Machine-learning estimates, not calculations

R-3m Sr2NI(10-14) on I-42d CuBSe2(110) was studied in ML-predicted r2SCAN+rVV10, where its ideal work of separation (W_sep) equals 0.49 J m-2.
InTe(100) on MgF₂(110) was studied in ML-predicted r2SCAN+rVV10 (remark: this method failed a lab check: work of separation), where its ideal work of separation (W_sep) equals 0.4 J m-2.
Fm-3m PaN(100) on I41/amd MoB(001) was studied in ML-predicted r2SCAN+rVV10, where its ideal work of separation (W_sep) equals 3 J m-2.
Zr₅Te₆(11-20) on Mo₃Ga(100) was studied in ML-predicted r2SCAN+rVV10, where its ideal work of separation (W_sep) equals 3 J m-2.
Ti₃InN(100) on KSmS₂(10-14) was studied in ML-predicted r2SCAN+rVV10 (remark: this method failed a lab check: work of separation), where its ideal work of separation (W_sep) equals 1.58 J m-2.
Within ML-predicted r2SCAN+rVV10, cubic C(111) on YF₃(010) is found to have an ideal work of separation (W_sep) of 0.27 J m-2.
LaRu₂(100) on ScB₁₂(110) was studied in ML-predicted r2SCAN+rVV10, where its ideal work of separation (W_sep) equals 3.95 J m-2.
Within ML-predicted r2SCAN+rVV10, TiAlN₂(001) [rock salt (100)] on LiTl(100) is found to have an ideal work of separation (W_sep) of 1.32 J m-2.
Within ML-predicted r2SCAN+rVV10, Fd-3m Ca2Ta2O7(100) on Fm-3m NaF(100) is found to have an ideal work of separation (W_sep) of 0.35 J m-2.
SiTe₂(10-10) on BaAg₅(10-10) was studied in ML-predicted r2SCAN+rVV10, where its ideal work of separation (W_sep) equals 1.35 J m-2.
Within ML-predicted r2SCAN+rVV10, YSi(111) on Ca₃GeO(121) (remark: this method failed a lab check: work of separation) is found to have an ideal work of separation (W_sep) of 1.15 J m-2.
ZrTe₅(010) on La₃TaO₇(110) was studied in ML-predicted r2SCAN+rVV10 (remark: this method failed a lab check: work of separation), where its ideal work of separation (W_sep) equals 0.43 J m-2.
Co₂MnSn(111) on ZrSi₂(010) was studied in ML-predicted r2SCAN+rVV10, where its ideal work of separation (W_sep) equals 4.41 J m-2.
Pm-3m TiRu(100) on Fd-3m TiW(110) [bcc (110)] was studied in ML-predicted r2SCAN+rVV10, where its ideal work of separation (W_sep) equals 5.13 J m-2.
Ho(10-10) on ZrSi₂(021) was studied in ML-predicted r2SCAN+rVV10, where its ideal work of separation (W_sep) equals 3.18 J m-2.
Within ML-predicted r2SCAN+rVV10, Ni₃Ge(100) on CaIn₂P₂(0001) (remark: this method failed a lab check: work of separation) is found to have an ideal work of separation (W_sep) of 2.97 J m-2.
Cu₆Sn₅(100) on RhF₃(10-14) was studied in ML-predicted r2SCAN+rVV10 (remark: this method failed a lab check: work of separation), where its ideal work of separation (W_sep) equals 2.54 J m-2.
Within ML-predicted r2SCAN+rVV10, TiGa₃(101) on Nb₅Te₄(110) is found to have an ideal work of separation (W_sep) of 1.4 J m-2.
the TiO2-ended SrTiO₃(001)–Al(111) interface was studied in ML-predicted r2SCAN+rVV10 (remark: this method failed a lab check: a work of adhesion's change between two substrates), where its separation work equals 1.37 J m-2.
Within ML-predicted r2SCAN+rVV10, CrB(111) on SrMg(100) is found to have an ideal work of separation (W_sep) of 2.31 J m-2.
Within ML-predicted r2SCAN+rVV10, Pmmn RuB2(001) on F-43m BAs(110) (remark: this method failed a lab check: work of separation) is found to have an ideal work of separation (W_sep) of 2.49 J m-2.
CuInS₂(110) on TiS₃(10-1) was studied in ML-predicted r2SCAN+rVV10, where its ideal work of separation (W_sep) equals 0.35 J m-2.
Ti₃O(0001) on TiN(100) was studied in ML-predicted r2SCAN+rVV10, where its ideal work of separation (W_sep) equals 3.16 J m-2.
ZrSe₂(0001) on RbLaSe₂(0001) was studied in ML-predicted r2SCAN+rVV10, where its ideal work of separation (W_sep) equals 0.26 J m-2.